Learned estimates of DFT results for materials that may not exist (not first-principles results).

When cubic LaPb3(110) deposited on fcc Al(110) is calculated with ML-r2SCAN+rVV10 (remark: this method failed a lab check), the interfacial work of separation is 1.45 J/m^2.
We ran ML-r2SCAN+rVV10 on cubic MnSe(100) deposited on tetragonal CaO2(001) (remark: this method failed a lab check) and found that its interfacial work of separation is 0.71 J/m^2.
We ran ML-r2SCAN+rVV10 on trigonal HfS2(0001) deposited on zinc-blende ZnTe(110), coincidence cell 3 (remark: this method failed a lab check) and found that its interfacial work of separation is 0.18 J/m^2.
When orthorhombic PtSi(101) deposited on rhombohedral Th3N4(0001) is calculated with ML-r2SCAN+rVV10 (remark: this method failed a lab check), the interfacial work of separation is 1.78 J/m^2.
We ran ML-r2SCAN+rVV10 on cubic ScS(100) deposited on orthorhombic MgTi2O5(001) (remark: this method failed a lab check) and found that its interfacial work of separation is 1.27 J/m^2.
We ran ML-r2SCAN+rVV10 on trigonal ZrS2(0001) deposited on hexagonal CrSb(10-10) (remark: this method failed a lab check) and found that its interfacial work of separation is 0.37 J/m^2.
We ran ML-r2SCAN+rVV10 on cubic ScS(100) deposited on orthorhombic Zr3N4(100) (remark: this method failed a lab check) and found that its interfacial work of separation is 1.66 J/m^2.
When α-BiNbO4(010) deposited on orthorhombic Bi2S3(100) is calculated with ML-r2SCAN+rVV10 (remark: this method failed a lab check), the interfacial work of separation is 0.37 J/m^2.
When R-3m LaCuO2(01-12) on Fm-3m NaCl(100), fit 2 is calculated with ML-r2SCAN+rVV10 (remark: this method failed a lab check), the interfacial work of separation is 0.48 J/m^2.
When trigonal Co2AlSi2(11-20) deposited on β-TeO3(0001) is calculated with ML-r2SCAN+rVV10 (remark: this method failed a lab check), the interfacial work of separation is 4.72 J/m^2.
We ran ML-r2SCAN+rVV10 on Fm-3m Au(111) on P63/mmc Ti3Al(10-10) (remark: this method failed a lab check) and found that its interfacial work of separation is 3.86 J/m^2.
We ran ML-r2SCAN+rVV10 on F-43m CuI(100) on I4/mmm Sr4As2O(001) (remark: this method failed a lab check) and found that its interfacial work of separation is 0.94 J/m^2.
We ran ML-r2SCAN+rVV10 on tetragonal YB4(001) deposited on zircon-type HfSiO4(101) (remark: this method failed a lab check) and found that its interfacial work of separation is 2.17 J/m^2.
We ran ML-r2SCAN+rVV10 on orthorhombic Ag3PS4(010) deposited on trigonal Pr2O3(0001) (remark: this method failed a lab check) and found that its interfacial work of separation is 0.60 J/m^2.
We ran ML-r2SCAN+rVV10 on tetragonal Ti5Se4(100) deposited on GeSc2Se4(0001) (R-3m) (remark: this method failed a lab check) and found that its interfacial work of separation is 0.34 J/m^2.
We ran ML-r2SCAN+rVV10 on P63/mmc InSe(0001) on C2/c BiVO4(010) (remark: this method failed a lab check) and found that its interfacial work of separation is 0.29 J/m^2.
When orthorhombic AuSn4(010) deposited on tetragonal Cs2HgO2(001) is calculated with ML-r2SCAN+rVV10 (remark: this method failed a lab check), the interfacial work of separation is 0.25 J/m^2.
We ran ML-r2SCAN+rVV10 on tetragonal Mn2Au(110) deposited on cubic BaMoO3(100) (remark: this method failed a lab check) and found that its interfacial work of separation is 1.95 J/m^2.
When cubic BaZrO3(110) deposited on tetragonal NiF2(110), coincidence cell 2 is calculated with ML-r2SCAN+rVV10 (remark: this method failed a lab check), the interfacial work of separation is 1.65 J/m^2.
When orthorhombic CsO(011) deposited on trigonal PtS2(0001) is calculated with ML-r2SCAN+rVV10 (remark: this method failed a lab check), the interfacial work of separation is 0.46 J/m^2.
When cubic CdS(110) deposited on tetragonal Y2BiO2(001), coincidence cell 2 is calculated with ML-r2SCAN+rVV10 (remark: this method failed a lab check), the interfacial work of separation is 2.23 J/m^2.
When monoclinic Y2GeO5(10-1) deposited on orthorhombic GeAsSe(001) is calculated with ML-r2SCAN+rVV10 (remark: this method failed a lab check), the interfacial work of separation is 0.34 J/m^2.
We ran ML-r2SCAN+rVV10 on Imma MgB7(011) on F-43m GaSb(110), fit 3 (remark: this method failed a lab check) and found that its interfacial work of separation is 1.57 J/m^2.
When tetragonal Hf5Te4(110) deposited on monoclinic ScTaO4(010) is calculated with ML-r2SCAN+rVV10 (remark: this method failed a lab check), the interfacial work of separation is 0.88 J/m^2.